compound  symmetry  method  electronic permittivity
Sr2Mg2As3  C2/m  ML-r2SCAN and r2SCAN+rVV10  8.3